CuGaTe₄Zn₂ in I4̄2m, #121, Au_Zn | an ML model of the study of a defect (r²SCAN, against HSE06's band edges) (remark: further charges may be stable) | ΔE_f of the defect at midgap under optimal growth conditions for its formation 0.10 eV
Cr3B4 in Immm | ML-r²SCAN, quasi-harmonic to first order | mean linear thermal expansion coefficient at 300 K from r2SCAN 6.1 ×10⁻⁶ K⁻¹
InNi₂Tm₂ in P4/mbm, #127 | ML-DFT (r2SCAN) (remark: 4f levels left out) | predicted energy gap 0.00 eV
LaAgOS(001) [P4/nmm] with a monoclinic NbAs₂(201̄) overlayer | ML-r²SCAN+rVV10 (remark: this method failed a lab check) | work of separation 1.24 J/m2
a-MgO/InGaSb₂ gate stack | ML-r²SCAN with hybrid band edges (remark: a learned potential made the glass; this method failed a lab check) | CBO (insulator relative to the semiconductor) 2.50 eV
Ce₃CuS₁₀Si in P1, #1 | ML-r²SCAN+rVV10 | effective mass of holes 7.4 mₑ
LaOs₂ on a GaN(0001) substrate | ML-DFT (r2SCAN) | interfacial energy 0.43 J/m2
CNTeH glass (atomic ratio C:N:Te:H = 24:9:16:51, mass density 2.273 g cm⁻³) | ML-DFT (r2SCAN) (remark: a learned potential made the glass) | static dielectric constant ε_0 11.2